Estimates for ideal, clean interfaces

interface between Li(110) and KCl(110) by ML-estimated r²SCAN+rVV10 (remark: this method failed a lab check: a work of adhesion's change between two substrates) → work of separation W_sep 0.43 J/m^2
NiAl(110) [Pm-3m]/AlAs(110) [F-43m] by ML-estimated r²SCAN+rVV10 (remark: this method failed a lab check: work of separation) → work of separation W_sep 1.56 J/m^2
interface between Ta(110) and Si-terminated Ti3SiC2(0001) by ML-estimated r²SCAN+rVV10 (remark: this method has passed no lab check, and failed one on pairs that react) → work of separation W_sep 4.98 J/m^2
Mo3Te4(01-12) [R-3]/Nb3Al2C(110) [P4_132] by ML-estimated r²SCAN+rVV10 → work of separation W_sep 1.83 J/m^2
C2/m NbTe2(20-1) on C2/c Cu6Sn5(100) by ML-estimated r²SCAN+rVV10 → work of separation W_sep 0.71 J/m^2
Fd-3m Si(110) on R-3c LaAlO3(11-20) by ML-estimated r²SCAN+rVV10 → work of separation W_sep 1.89 J/m^2
Pt3Sn(111) on BaO-ended BaTiO3(001) (cubic perovskite structure) by ML-estimated r²SCAN+rVV10 (remark: this method failed a lab check: a work of adhesion's change between two substrates) → work of separation W_sep 0.86 J/m^2
I4/mcm Ir3Si(110) on P21/m ZrSe3(101) by ML-estimated r²SCAN+rVV10 (remark: this method failed a lab check: work of separation) → work of separation W_sep 2.26 J/m^2
AuSn(0001) [P6_3/mmc]/Ti3AlC(111) [Pm-3m] by ML-estimated r²SCAN+rVV10 → work of separation W_sep 3.06 J/m^2
interface between Nb(110) and PbF2(111) by ML-estimated r²SCAN+rVV10 (remark: this method failed a lab check: a work of adhesion's change between two substrates) → work of separation W_sep 1.47 J/m^2
NiSb2(101) [Pnnm]/LuIr2(111) [Fd-3m] by ML-estimated r²SCAN+rVV10 → work of separation W_sep 2.48 J/m^2
Fm-3m Pt(111) on I4/mmm Hf3Te2(001) by ML-estimated r²SCAN+rVV10 → work of separation W_sep 1.35 J/m^2
Pm-3m Ni3Si(111) on P-31c Ti3O(0001) by ML-estimated r²SCAN+rVV10 → work of separation W_sep 5.33 J/m^2
interface between Cu3Au(111) and MoO3(100) by ML-estimated r²SCAN+rVV10 (remark: this method failed a lab check: a work of adhesion's change between two substrates) → work of separation W_sep 0.83 J/m^2
Fm-3m BaF2(110) on P4/nmm BaHBr(001) by ML-estimated r²SCAN+rVV10 → work of separation W_sep 0.27 J/m^2
Ti4O5(001) [I4/m]/Pd3B(110) [Pnma] by ML-estimated r²SCAN+rVV10 → work of separation W_sep 2.38 J/m^2
Be(10-10) [P6_3/mmc]/Ba2ZrO4(001) [I4/mmm] by ML-estimated r²SCAN+rVV10 (remark: this method failed a lab check: work of separation) → work of separation W_sep 1.08 J/m^2
FePt(101) [P4/mmm]/Ru2Si(010) [Pnma] by ML-estimated r²SCAN+rVV10 → work of separation W_sep 3.79 J/m^2
interface between Re(0001) and B-terminated HfB2(0001) by ML-estimated r²SCAN+rVV10 (remark: this method has passed no lab check, and failed one on pairs that react) → work of separation W_sep 5.62 J/m^2
Mo2N(001) [I4_1/amd]/Cu3Al(001) [Pmmn] by ML-estimated r²SCAN+rVV10 → work of separation W_sep 2.68 J/m^2
HfH2(112) [I4/mmm]/NiAl(110) [Pm-3m] by ML-estimated r²SCAN+rVV10 → work of separation W_sep 2.67 J/m^2
Pt(110) [Fm-3m]/TiO2(112) [I4_1/amd] by ML-estimated r²SCAN+rVV10 (remark: this method failed a lab check: work of separation) → work of separation W_sep 1.22 J/m^2
VB(010) [Cmcm]/ThOS(001) [P4/nmm] by ML-estimated r²SCAN+rVV10 (remark: this method failed a lab check: work of separation) → work of separation W_sep 1.98 J/m^2
MoSi2(110) [I4/mmm]/GaAs(111)B [F-43m] by ML-estimated r²SCAN+rVV10 (remark: this method failed a lab check: work of separation) → work of separation W_sep 1.65 J/m^2
Pd(111) [Fm-3m]/CsCuO(100) [Cmcm] by ML-estimated r²SCAN+rVV10 (remark: this method failed a lab check: work of separation) → work of separation W_sep 1.24 J/m^2
Na(110) [Im-3m]/YB4(001) [P4/mbm] by ML-estimated r²SCAN+rVV10 → work of separation W_sep 2.26 J/m^2
CuPd(110) on LaInO3(001) (orthorhombic perovskite structure) by ML-estimated r²SCAN+rVV10 (remark: this method failed a lab check: a work of adhesion's change between two substrates) → work of separation W_sep 1.58 J/m^2
Ti2AlN(0001) [P6_3/mmc]/Fe2B(001) [I4/mcm] by ML-estimated r²SCAN+rVV10 → work of separation W_sep 5.43 J/m^2
P-62m TaN(10-11) on Cmcm ScGe2(010) by ML-estimated r²SCAN+rVV10 → work of separation W_sep 2.74 J/m^2
Pnma Ni2Si(100) on I4/mmm Ca4As2O(001) by ML-estimated r²SCAN+rVV10 (remark: this method failed a lab check: work of separation) → work of separation W_sep 1.98 J/m^2
Ru(0001) [P6_3/mmc]/Bi2Te3(0001) [R-3m] by ML-estimated r²SCAN+rVV10 (remark: this method failed a lab check: work of separation) → work of separation W_sep 1.59 J/m^2
Fm-3m TaN(100) on Fm-3m K2PtCl6(100) by ML-estimated r²SCAN+rVV10 (remark: this method failed a lab check: work of separation) → work of separation W_sep 0.5 J/m^2